## Ni3Sc/amorphous Al2O3 interface
ML-DFT (r2SCAN) results
remark: a learned potential made the glass; this method failed a lab check
effective work function of the metal on the dielectric: 4.0 eV

## BaTa/amorphous HfO2 interface
ML-DFT (r2SCAN) results
remark: a learned potential made the glass; this method failed a lab check
effective work function of the metal on the dielectric: 3.3 eV

## BeSi3/amorphous Al2O3 interface
ML-DFT (r2SCAN) results
remark: a learned potential made the glass; this method failed a lab check
effective work function of the metal on the dielectric: 3.8 eV

## crystalline Ni3Ru on amorphous ZrO2
ML-DFT (r2SCAN) results
remark: a learned potential made the glass; this method failed a lab check
effective work function of the metal on the dielectric: 4.5 eV

## Nb3Zr on amorphous SiO2
ML-DFT (r2SCAN) results
remark: a learned potential made the glass; this method failed a lab check
effective work function of the metal on the dielectric: 3.8 eV

## Ag3Ir/amorphous ZrO2 interface, with 4.5 interfacial O atoms per nm²
ML-DFT (r2SCAN) results
remark: a learned potential made the glass; this method failed a lab check
effective work function of the metal on the dielectric: 5.4 eV

## crystalline ZrC/amorphous Al2O3 interface
ML-DFT (r2SCAN) results
remark: a learned potential made the glass; this method failed a lab check
effective work function of the metal on the dielectric: 4.3 eV

## crystalline Zr3WC4/amorphous Al2O3 interface, with 4.5 interfacial O atoms per nm²
ML-DFT (r2SCAN) results
remark: a learned potential made the glass; this method failed a lab check
effective work function of the metal on the dielectric: 3.9 eV